Surrogate-model predictions

formula, system, theory, remark, result
orthorhombic Si2N2O, oxygen vacancy beside tungsten on the silicon site, ML-predicted HSE06, shallow levels aren't counted, energy of the 0/-1 transition above the valence band top 4.79 eV
zinc-blende ZnS, Sb interstitial [+1], surrogate HSE06, -, energy barrier for diffusion (excluding formation) 0.71 eV